ML estimates for possibly hypothetical materials

The (101) surface of LaAg2O4 (I41/a) (from the bulk band edges) was studied in ML-HSE06, where its ionization potential equals 5.8 eV.
monolayer InSe on VS2 was studied in ML-r2SCAN+rVV10, where its unrelaxed work of separation equals 0.3 J/m².
Within ML-r2SCAN+rVV10, Cd(0001)/YTaO4(010) (remark: this method failed a lab check) is found to have a work of separation of 0.4 J/m².
Within ML-r2SCAN+rVV10, TaNb2WTe8 (Imm2, no. 44) is found to have a shear modulus of 25 GPa.
Pb on Bi's site in Bi2O2Te (I4/mmm) was studied in an ML model of the study of a defect (r2SCAN, against HSE06's band edges) (remark: further charges may be stable), where its defect's formation energy in mid-gap, under the growth that favours it equals 0.3 eV.
Within ML-r²SCAN, Tl2Ni3Te4S2 (P-6, no. 174) is found to have a resistivity at 300 K of 93 μΩ cm.
Mn2Rh9Cu (P4/mmm, no. 123) was studied in ML-r²SCAN, where its shear modulus equals 110 GPa.
the interface of InGaSb (12.5% In) with InAsP (18.75% P) on InP(001) was studied in ML-HSE06 with spin–orbit coupling (remark: this method failed a lab check), where its electron barrier from the first layer into the second equals -0.8 eV.
Within ML-r²SCAN, YGaRu9Au17 (Pc) is found to have a shear modulus of 41 GPa.
Within ML-HSE06, Ni on Sn's site in TiSn3O8 (Immm) (remark: further charges may be stable) is found to have a transition level above valence band (0/-1) of 1.1 eV.
Within ML-HSE06, Cs8Hg2H5Br4F3 (P-6, no. 174) is found to have an electronic permittivity of 2.7.
Within ML-r2SCAN and HSE06, Ba3Pb3Ti5SnO18 (Cm, no. 8) is found to have a static permittivity of 65.
Within ML-r2SCAN, quasi-harmonic to first order, CsSc4N5 (I4/m, no. 87) is found to have a mean linear thermal expansion at 300 K by r2SCAN of 11 10⁻⁶/K.
Within ML-r²SCAN, Rh and Ti on each other's sites in TiRh3 (Pm-3m, no. 221) (charge: 0) is found to have an energy to exchange two nearby atoms of 1.9 eV.
Within ML-HSE06, BaLaMnNbO6 (Pc) is found to have an electronic permittivity of 4.5.
Cu hopping between interstitial positions in GdCu2InO4 (P-3m1, no. 164) (ion charge: 2, path: the easiest) was studied in ML-r2SCAN on a learned potential's paths, where its migration barrier equals 0.2 eV.
Within ML-HSE06, B2ZnTiO6 (P-3, no. 147) is found to have an electronic permittivity of 4.0.
Y3InTe6 (R-3m, no. 166) was studied in ML-r2SCAN and r2SCAN+rVV10, where its static permittivity equals 16.
Pd4PtIn3Sb (P63/mmc, no. 194) was studied in ML-r2SCAN+rVV10, where its bulk modulus equals 135 GPa.
melt-quenched amorphous Hf0.92Ge0.05Al0.03Ox was studied in ML-r2SCAN+rVV10 (remark: a learned potential made the glass), where its density equals 9.1 g/cm³.
Mg(0001)/AlSb(111)B was studied in ML-r2SCAN+rVV10 with HSE06 band edges (remark: this method failed a lab check), where its electron barrier equals 1.0 eV.
Na2CaCl4 (Cmmm, no. 65) was studied in ML-r2SCAN+rVV10, where its hole mass equals 2.8 m_e.
Sc at the Hf position in ordered Hf0.5Ti0.5O2 (P-1, no. 2) was studied in ML-r2SCAN with HSE06 band edges (remark: further charges may be stable), where its transition level above valence band (0/-1) equals 0.8 eV.
Within ML-r2SCAN+rVV10, amorphous Ge27Ga15As6S52 (remark: a learned potential made the glass) is found to have a density of 3.6 g/cm³.